| compound | symmetry | case | theory | remark | result |
|---|---|---|---|---|---|
| monoclinic Hf₃Mo₁₅Se₁₉ | P2₁/m | - | ML-r2SCAN | - | formation energy -0.74 eV/atom |
| rhombohedral Sc₁₅C₄N₂₁ | R3m | - | ML-r2SCAN | - | mean lattice thermal conductivity with one isotope of each element at 300 K by the Boltzmann equation in r2SCAN 4.1 W/(m K) |
| monoclinic trilithium borate (Li₃BO₃) | P2₁/c | Ce substituting for Li (Ce_Li) | ML-DD-RSH-CAM | further charges may be stable | transition level above valence band (+1/0) 7.18 eV |
| Fe(110) coating on C(110) (diamond type) | - | - | ML-r2SCAN+rVV10 with HSE06 band edges | - | electron barrier 4.03 eV |
| TiGa₃(112) on a TiW(111) [bcc (111)] substrate | - | - | ML-r2SCAN+rVV10 | this method failed a lab check | work of separation 3.97 J/m² |
| triclinic MgZnGe₂AsP₃ | P1 | neutral Ge vacancy (V_Ge), Ge-rich | ML-r2SCAN+rVV10 | - | formation energy 2.16 eV |
| HfMo₂/Ge(111) interface | - | - | ML-r2SCAN with HSE06 band edges | this method failed a lab check | electron barrier 0.47 eV |
| bilayer CoC2N2S2 | - | - | ML-r2SCAN+rVV10 | this method failed a lab check | work of separation 0.219 J/m² |